According to ML-r²SCAN+U, Cs<sub>3</sub>Ga<sub>2</sub>F<sub>9</sub> (P6<sub>3</sub>/mmc, #194) has a phonon cut-off frequency ν<sub>max</sub> of 581 cm⁻¹.